Estimates, from a fitted model

Columns: ML-estimated lattice parameter a [Å]; ML-estimated microhardness [GPa]; ML-estimated thermal conductivity [W/(m K)]; ML-estimated shear modulus [GPa]; ML-estimated heat of formation [eV per atom]
K2AgBiCl6 (Fm-3m, cubic) 10.86 0.68 0.435 8 -1.45
Pt2.752Cs0.38Sb0.0868Sn0.7812 (Pm-3m, cubic) 6.61 4.10 8.8 47 -0.42
Ni2ZnGe2S6O (P-421m, tetragonal) 7.28 4.09 2.31 27 -0.67
Ag2Nd2Si3O10 (I4/mmm, tetragonal) 7.66 7.0 1.62 43 -2.85
R-3c Ca3Mg0.38Ni1.62O6 7.46 8.0 2.46 58 -2.42
BaCoCuErO5 (P4mm, tetragonal) 3.855 7.3 3.33 64 -2.37
Zr4.6Cu0.953Ni0.4Sn3 (P63/mcm, hexagonal) 7.77 5.6 8.7 65 -0.63
GdZrGe (I4/mmm, tetragonal) 4.151 4.21 9.7 48 -0.82
I4/mcm Br5RbZn2 9.43 0.62 0.60 7.0 -1.38
R-3 FeZr(NO3)2 6.54 3.15 3.48 27 -1.43
Yb2Pb2O7 (Fd-3m, cubic) 10.88 10.1 1.99 71 -2.29
Hf2AlIr5B2 (P4/mbm, tetragonal) 9.54 13.0 14.9 130 -0.88
MnNb2Sb (Fm-3m, cubic) 6.108 6.4 19.2 80 -0.26
Li0.6Co0.8Ca0.2O2 (R-3m, rhombohedral) 6.34 8.0 3.69 67 -1.66
I4/mcm MnCa6 9.15 0.56 19.7 9 0.03
sodium lanthanum oxide (NaLaO2) (Fm-3m, cubic) 4.766 4.28 3.26 43 -2.96
Mn3Cu0.63Pd0.37N0.92 (Pm-3m, cubic) 3.897 8.1 10.0 80 -0.31
In1.59Co3Sn0.41S2 (R-3m, rhombohedral) 5.912 5.5 2.23 58 -0.39
In2Sb2Ni5 (P-3m1, trigonal) 4.730 4.89 23.3 49 -0.29
Sc6Fe7Al16 (Fm-3m, cubic) 8.93 7.5 9.6 68 -0.47
BaTbFeSrO5 (P4mm, tetragonal) 4.047 6.3 2.54 59 -2.97
I4mm LiCaGe3 4.639 3.25 14.7 23 -0.40
Yb0.8Sc0.2S2 (P4/nmm, tetragonal) 5.737 3.56 1.45 34 -1.79
DyMgFe4 (Fd-3m, cubic) 7.48 5.1 11.9 48 -0.09